Rough figures, taken from calculations and perturbed at random

approximate HSE06 predicts that a nearest-neighbor pair of the oxygen vacancy and a Si_Hf substitution in polar orthorhombic HfO2 has a -3/-4 level below the conduction band minimum of 0.71 eV.